Values estimated by a neural network for known or invented materials (not simulated directly)

ML-DFT-r2SCAN predicts that Ho3MoB7 [Cmcm] has a phonon-limited resistivity at 300 K of 64 μΩ cm.
ML-r²SCANh gives Sm2Ti2O7 [P3_1] a static dielectric constant of 49.7.
ML-r²SCAN+U predicts that Y3V3Ru2S16 [C2/m] has a shear modulus of 18.2 GPa.
ML-r²SCAN+rVV10 gives a cubic KMgF3 (110)/orthorhombic ScAlN2 (110) [wurtzite (10-10)] stack, fit 4 (remark: this method failed a lab check) a work of separation of 1.26 J/m².
ML-DFT-HSE06 predicts that FeS4 [P21/c] has a predicted band gap of 1.43 eV.
ML-DFT-r2SCAN gives NiAl3 [Cmcm] a predicted band gap of 0.00 eV.
ML-DFT-r2SCAN predicts that La2P4O13 [C222_1] has a mean linear thermal expansion at 300 K of 4.6 ppm/K.
ML-r²SCAN+rVV10 predicts that a stack of two V2CS2 monolayers (remark: this method failed a lab check) has a work of separation of 0.401 J/m².
ML-DFT-r2SCAN gives Lu7P3S6 [P-31m] an electronic permittivity by r2SCAN of 7.67.
ML-r²SCAN+U+rVV10 predicts that BaLu2CoO5 [Pnma] has a formation energy of -3.20 eV/atom.
an ML model of a calculation of effective masses (r²SCAN on HSE06+D3's structure, without spin-orbit coupling) gives SnIBr [R-3m] a mean hole mass of 1.15 mₑ.
ML-DFT-r2SCAN gives a-Si–La–Mg–O (23.1 at.% Si, 9 at.% La, 4 at.% Mg and 63.8 at.% O) (remark: a learned potential made the glass) a static dielectric constant of 9.2.
ML-DFT-r2SCAN gives Pt5GaSbTe2 [I4mm] a formation energy of -0.40 eV/atom.
ML-DFT-r2SCAN predicts that AgCdPO4(100) surface [P2_1/c] has a surface energy of 0.56 J/m2.
ML-DFT-r2SCAN predicts that ordered Ba0.5Sr0.5MoO4(01-12) surface [P-3m1] (from the bulk band edges) has an ionization energy of 7.63 eV.
ML-DFT-r2SCAN predicts that AgSm3Hf4Sb2Te2Se24 [P-3] (remark: 4f levels left out) has a predicted band gap of 0.77 eV.